# ML estimates (not simulated directly)

We ran ML-r2SCAN on Cu(AsF6)F (Imma, orthorhombic) and found that its maximum phonon gap is 50 1/cm.
We ran ML-r2SCAN+rVV10 on Fr3Ho2Cl9 (R-3c, rhombohedral) and found that its maximum phonon gap is 42 1/cm.